Machine-learning estimates, not calculations

Compound	Space group	System	Theory	Remark	Result
HfO2	Pca21	Nb_Hf-Y_Hf pair	ML-estimated HSE06	shallow levels aren't counted	ε(-3/-4) measured down from the conduction band edge 0.2 eV
monoclinic ZrO2	P21/c	complex of nitrogen at an oxygen site and a cobalt interstitial	ML-estimated HSE06	shallow levels aren't counted	ε(+6/+4) above the valence band maximum 1.07 eV
α-quartz SiO2	-	nearest-neighbour configuration of P substituting for Si and an extra Cr atom between lattice sites	estimated HSE06	shallow levels aren't counted	(+2/+1) level measured from the valence band maximum 2.92 eV
α-Al2O3	-	first-neighbour pair formed by P substituting for Al and the Ge-on-Al substitution	estimated HSE06	-	binding energy with pair and constituents neutral 0.92 eV
zinc-blende GaAs	F-43m	complex of a Ga atom occupying an As site and a Hf_Ga substitution	ML-HSE06	-	binding energy associated with Ga_As(-1) + Hf_Ga(+1) → Ga_As–Hf_Ga(0) 0.61 eV
β-Si3N4	-	chromium interstitial next to an extra, interstitial hydrogen atom	ML-predicted HSE06	-	binding energy at E_F = the valence band's top -1.43 eV
rutile TiO2	P42/mnm	C on O's site next to Hf on Ti's site	ML-HSE06	-	binding energy (positive if they attract) (between neutral defects) -0.15 eV
HfZrO4	Pc	substitutional Mg on the Zr site and a vacancy left by a missing Hf atom side by side, an ordered alloy	ML-estimated HSE06	-	complex binding energy for total charge -4 -0.02 eV